# Learned estimates of DFT results for known or invented materials (not simulated directly)

1. LaRu3B2 (No. 191): ML-r²SCAN formation energy per atom -0.40 eV/atom
2. Mn2(AsO4)(As2O7) (No. 9): ML-HSE06 formation energy per atom -1.40 eV/atom
3. BaPdGa (No. 198): ML-r²SCAN formation energy per atom -0.69 eV/atom
4. Y2PtGeSi (No. 12): ML-r²SCAN formation energy per atom -1.14 eV/atom